Surrogate-model predictions

Formula  Space group  Case  Theory  Result
β-gallium(III) oxide  C2/m  C interstitial defect complexed with a substitutional As impurity at the O site (C_i–As_O)  estimated hybrid DFT (HSE06)  association energy (> 0 is attractive) for Fermi level at the host's own trapped hole's level -2.56 eV
HfO2  Pca21  Sc on Hf's site next to Si on Hf's site  estimated hybrid DFT (HSE06)  association energy (> 0 is attractive) for (Sc_Hf–Si_Hf)⁻³ formed from Sc_Hf⁻¹ + Si_Hf⁻² -0.11 eV
alpha-quartz SiO2  P3221  Ag on Si's site next to Ca on Si's site  ML-hybrid DFT (HSE06)  association energy (> 0 is attractive) for neutral defects 2.78 eV
GaN (gallium(III) nitride)  -  Co interstitial defect complexed with a substitutional Si impurity at the Ga site (Co_i–Si_Ga)  estimated hybrid DFT (HSE06)  association energy (> 0 is attractive) for (Si_Ga–Co_i)⁺² formed from Si_Ga⁺¹ + Co_i⁺¹ -0.51 eV
wurtzite AlN  P63mc  Ca on Al's site next to Sn on Al's site  ML-predicted hybrid DFT (HSE06)  association energy (> 0 is attractive) for neutral defects 4.2 eV
Si (silicon)  -  Na interstitial defect complexed with a F interstitial defect (Na_i–F_i)  ML-predicted hybrid DFT (HSE06)  association energy (> 0 is attractive) for (F_i–Na_i)⁺² formed from F_i⁺¹ + Na_i⁺¹ -0.15 eV
alpha-Al2O3  R-3c  Y on Al's site next to Zr on Al's site  ML-estimated hybrid DFT (HSE06)  association energy (> 0 is attractive) for (Y_Al–Zr_Al)⁻² formed from Y_Al⁰ + Zr_Al⁻¹ + e⁻ 0.97 eV